Estimates from a network trained on simulations for real and hypothetical materials (not first-principles results)

Compound  Symmetry  Method  Shear modulus [GPa]
YCu3Se3  P-1  ML-r2SCAN  27.1
La3SiBr3  No. 150  ML-r2SCAN+rVV10  16.5